Estimated by a model fitted to DFT

formula  theory  work of interfacial separation [J m⁻²]
tetragonal AlGaAs2 (100) [zincblende (110)]/orthorhombic CaH2 (011)  ML-predicted r2SCAN+rVV10  1.45